Q: What does ML-DFT (r2SCAN) give for Pd6PtIr2 [P42/mnm, #136]?
A: The cohesive energy is 4.85 eV per atom.

Q: What does ML-r2SCAN+rVV10 give for Zn3AlSb3 [P4/mnc, #128]?
A: The cohesive energy is 2.43 eV per atom.

Task: estimate the ML-DFT (r2SCAN) result for CrNiIr4 [Fddd, #70].
Answer: cohesive energy 6.19 eV per atom

Task: estimate the ML-DFT (r2SCAN) result for Y4Nb2Ga3C3 [C2/c].
Answer: cohesive energy 5.73 eV per atom